Estimates, from a fitted model

Columns: ML-estimated shear modulus [gigapascals]; ML-estimated volume per atom [Å³]; ML-estimated highest phonon frequency [cm⁻¹]; ML-estimated formation enthalpy [eV/atom]
TiVMo: 56 15.51 314 -0.11
P42/ncm BaNd2O4: 49 17.00 562 -3.50
RbIr2F9: 12 14.99 665 -1.88
Ti3Al0.55Ga0.55C1.8: 120 12.93 679 -0.84
AlMo4N3: 110 11.45 655 -0.47
LiSmBi3Cl13: 10 27.2 320 -1.47
Zr0.96In0.04S1.971: 25 22.6 337 -1.74
Mg3Nb2O8: 72 11.12 844 -3.03
Sm2SO6: 49 12.58 1111 -3.03
SrMg(CO3)2: 40 11.31 1472 -2.43
GeC: 160 11.92 772 0.12
Ti3Mn1.1C1.782N0.018: 110 12.07 664 -0.69
VMg2: 35 18.93 309 0.09
Ba0.42Ni4Sb3.52Si8.48: 59 17.44 406 -0.26
La0.48Y0.52: 18 34.7 130 -0.05
GaAs0.13Sb0.87: 35 27.6 244 -0.23